Surrogate-model predictions

ML-r2SCAN+rVV10 run on cubic CdF2(111) covered by hexagonal LaZn5(10-10) (remark: this method failed a lab check: work of separation) finished: work of separation W_sep = 1.86 J/m²